Surrogate-model predictions for known or invented materials (not simulated directly):

ML-DFT (r2SCAN) run on cubic hafnium digermanide (311) (Fd3̄m) finished: meta-GGA (r2SCAN) adsorption energy for *H = -0.3 eV
ML-r2SCAN+U run on cubic Be₃Ge₂Nb₂O₁₂ (100) (Pn3̄) finished: surface energy per unit area = 1.2 J m-2